# A fitted model's guesses for known or invented materials

1. cubic MnRuOsCa (F-43m): ML-r2SCAN largest atomic moment 3.61 μB
2. monoclinic K4Si2O[B4O8(OH)]2 (C2/c): ML-r2SCAN hole density of states mass 15.7 m_e
3. trigonal Y3RuAu2 (P-3m1): ML-r2SCAN reflectance (450 nm) 43.0 %
4. orthorhombic CuAuSc2S4 (Pmc2_1): ML-HSE06 estimated band gap with spin-orbit coupling 2.04 eV
5. monoclinic SnTi3O7 (P2_1/m), tin vacancy defect, in the growth regime where the defect forms most readily: ML-r2SCAN with HSE06 band edges (remark: further charges may be stable) formation energy with Fermi level at valence band top (charge +2) 1.61 eV
6. tetragonal TaZr2Sn (P4_2/mmc): ML-r2SCAN resistivity times mean free path along best axis 11.6 ×10⁻¹⁶ Ω m²
7. tetragonal Ag5Ni4Cu (P4/mmm): ML-r2SCAN longitudinal sound speed 4.43 km/s
8. La4Mn3Ru2PtRh3 (C2/m): ML-r2SCAN mean interband ε2 from 800 to 2500 nm 42.8
9. tetragonal Rh4Pt4In (I4/mmm): ML-r2SCAN reflectance (633 nm) 73.3 %
10. SrGeSi3O9 (P-6c2): ML-r2SCAN highest polar longitudinal frequency 1145 cm-1
11. orthorhombic Pd5ZnIn2 (Pbam): ML-r2SCAN interband ε2 (0.5 eV) 64
12. orthorhombic ZnGaO2 (Pna2_1): ML-r2SCAN largest thickness coupling k2 8.71 %
13. monoclinic C4H6N3NaO6 (P2_1/c): ML-HSE06 electronic polarisability 15.5 Å³ per formula unit
14. Rb2MgO2 (Ibam), (321) surface: ML-r2SCAN filled surface states above valence top 0.220 eV
15. trigonal NaBe7O12 (P-3): ML-r2SCAN+U absorption of a small sphere in water (700 to 1350 nm) 9.9 μm²/μm³
16. cubic CaLa4Te5 (P4_132): ML-r2SCAN+rVV10 cohesive energy 5.00 eV/atom